Surrogate-model predictions for real and hypothetical materials:

Calculations on Ra$_{3}$OTe$_{2}$ (space group Pnma, No. 62) with ML-r2SCAN+rVV10 yield a vibrational free energy (50 K) of 17.0 meV/atom.
With ML-r2SCAN, we obtain for Mg$_{6}$O$_{16}$Al$_{7}$ (space group Fm$\bar{3}$m, No. 225) an elastic constant (C44) of 112.2 GPa.
With ML-r2SCAN, we obtain for La$_{4}$RuSb (space group P2$_{1}$/m, No. 11) a formation energy with spin-orbit coupling of -0.62 eV/atom.
Calculations on Ti$_{2}$IrPd$_{2}$PtGa$_{2}$ (space group P$\bar{4}$m2, No. 115) with ML-r2SCAN (remark: probably metallic, and in good metals electrons carry most of the heat) yield a minimum lattice thermal conductivity of 0.632 W/(m K).
Calculations on LiHf$_{2}$AlSeS$_{5}$ (space group Cc, No. 9) (calculated at 300 K) with ML-r2SCAN yield a median free path (heat carriers) of 74 nm.
With ML-r2SCAN, we obtain for Sr$_{2}$Pd$_{4}$RuP$_{3}$ (space group P$\bar{4}$m2, No. 115) an interband ε2 (2 eV) of 13.2.
Calculations on Dy2HgO4 (space group C2/m) with ML-r2SCAN shifted to the HSE06 gap yield a Abbe number of 27.2.
Calculations on lanthanum vanadate (space group P2/c, No. 13) with ML-r2SCAN yield a highest polar longitudinal frequency of 925 cm-1.